Surrogate-model predictions

Formula  Method  Remark  Work of separation [J/m²]
NbGa3(112)/Sb2Te3(0001) interface  ML-estimated r2SCAN+rVV10  this method failed a lab check: work of separation  0.84
Pt(111)/V3Sn(100) interface  ML-estimated r2SCAN+rVV10  -  4.97